Estimates, from a fitted model

For each compound: ML-estimated energy gap [eV]; ML-estimated bulk modulus [GPa]; ML-estimated modulus of rigidity [GPa]
SrHfZn3In8S18 is 2.3, 60, 25
Cd3ZrS2I6 is 2.3, 20, 10
Bi2Br2O11S is 3.9, 42, 19
CaLu1.96Gd0.04S4 is 2.9, 73, 34
MnLiBr3 is 4.5, 20, 10
In0.15Al2.85H7N2 is 4.4, 34, 27
CoLa2S2O2 is 1.9, 90, 44
rhombohedral TbCr5.92Mo0.08O8 (R-3) is 1.6, 150, 75
R-3m ClMn2N is 2.8, 71, 37
K3Y0.98Ce0.02As2O8 is 5.4, 51, 28
CsGd1.8La0.2Ag3Se5 is 1.8, 43, 20
Al0.3In0.7As is 1.1, 64, 32
P0.9Se0.1 is 1.4, 23, 18
Cs2Cd0.3Hg5.7S7 is 1.7, 37, 13
Zn0.98Ba0.02Cu2SiTe4 is 1.4, 54, 24
Sr2GeS4 is 3.1, 39, 19
Ni9Te5Pb5.3Sn0.7O30 is 2.6, 130, 58
MoS1.25O0.75 is 1.8, 67, 46
Mn2GeH4N4 is 3.3, 67, 33
CaMg1.81Zn0.19N2 is 3.1, 100, 72
Ba2V2.8P1.2W3O18 is 1.6, 90, 46
Mg2Ge0.3Si0.7 is 0.75, 54, 48
Ba0.6Sr0.4O is 4.6, 80, 43
trigonal Hf0.75Ge0.25S2 (P-3m1) is 1.9, 48, 26